Rough figures, taken from calculations and perturbed at random

Al2O3 [#167], diffusion of the S_{O}-v_{O} complex, corundum, doubly positive
functional: approximate r2SCAN meta-GGA
migration barrier in all three dimensions: 2.52 eV

HfO2 [Pca21], Na migration by the interstitial mechanism, polar orthorhombic, charge +1
functional: approximate HSE06 hybrid DFT
remark: 2 of the search's elastic bands or relaxations gave no result, which could hide a lower path
migration barrier Em in the [0 0 1] direction: 2.19 eV

GeO2 [#136], diffusion of interstitial Ar, rutile, net charge 0
functional: approximate HSE06 hybrid DFT
migration barrier Em in the [0 0 1] direction: 0.17 eV

Si2N2O [#36], diffusion of interstitial Mn, orthorhombic, net charge 0, unpaired electrons: 3
functional: approximate r2SCAN meta-GGA
remark: In HSE06 the form with 5 unpaired electrons is 0.12 eV lower, and its own barrier is 0.47 eV
migration barrier Em in the [0 0 1] direction: 0.86 eV

Ir [Fm-3m], Pt migration by the vacancy mechanism, fcc, on Ir's site, paired with a vacancy of Ir
functional: approximate r2SCAN meta-GGA
migration barrier in all three dimensions: 2.82 eV

LaAlO3 [#167], diffusion of the F_{O}-v_{O} complex, rhombohedral, triply positive
functional: approximate r2SCAN meta-GGA
remark: The guest and the vacancy have formal charges of one sign, so they may repel, and be kept together only by the definition
migration barrier in all three dimensions: 0.78 eV

Y2O3 [Ia-3], Ta migration by the interstitial mechanism, bixbyite, charge +2, unpaired electrons: 3
functional: approximate r2SCAN meta-GGA
remark: If the spin changes on the way, to 1 unpaired electrons, the barrier in r2SCAN could be as low as 2.12 eV; If the spin changes on the way, to 1 unpaired electrons, the barrier in HSE06 could be as low as 2.26 eV
migration barrier in all three dimensions: 2.27 eV

GaP [#216], diffusion of interstitial B, zinc-blende, singly positive
functional: approximate r2SCAN meta-GGA
migration barrier in all three dimensions: 1.02 eV

BN [F-43m], F migration by the interstitial mechanism, zinc-blende, charge -1
functional: approximate HSE06 hybrid DFT
remark: r2SCAN's barrier changed by -0.42 eV from the smaller supercell to the larger, so it may not be converged in the cell's size
migration barrier in all three dimensions: 1.57 eV

ZnTe [F-43m], Be migration by the vacancy mechanism, zinc-blende, on Zn's site, paired with a vacancy of Zn, charge -2
functional: approximate HSE06 hybrid DFT
migration barrier in all three dimensions: 1.81 eV